Estimates, from a fitted model

For each compound: ML-estimated band gap [eV]; ML-estimated formation enthalpy [eV/atom]
HoAs2BiO8 3.74 -2.02
Y2SiBi0.08C0.92O7 5.43 -3.15
Y2SeO2 3.69 -3.57
RbBC4O8 (Cmcm, orthorhombic) 4.42 -1.60
Pb0.95Sr0.05Se 0.30 -0.56
AgZn3GaO5 2.67 -1.63
K14SiSb6 1.04 -0.52
RbSc0.05Yb0.95S2 (R-3m) 2.71 -2.00
Nd2Tb3H3O9 4.72 -3.11
Al0.45Cd0.89Sb0.11Te0.55 1.45 -0.35
CsMnO2 1.81 -1.93
NdIO 4.45 -2.98
TbNO3 3.51 -1.99
NaTm0.02Pr0.98O2 4.56 -2.94
Ag3MoHO4 2.45 -0.99
PdTi2S6 0.60 -1.07
Ba3Ga0.94Al0.06Se4Cl 2.98 -2.02
Zn3In3Fe4As3O9 0.90 -1.34
RbTiSbO5 3.23 -2.41
PrFe0.8Ru0.2AsO 0.27 -1.92
CdPO3 4.66 -2.09
Na9In2Sb5 0.83 -0.45
BaAsSe3 1.76 -1.08
KTbS4 2.42 -1.46
LiNdS2O8 7.33 -2.35
Rb2FeSi3Se8 (P21, monoclinic) 2.02 -0.84
CsGe3Sb3Te2S7 1.70 -0.42
Tl2Zn0.85Ca0.15C4N4 4.05 0.20
YbS0.9O0.1 0.98 -2.46
Cs3CoC6N6 (P21/c) 5.00 -0.22
Ni(BiO3)2 1.14 -1.01
Rb3DyAg3Sb3S9 1.93 -0.84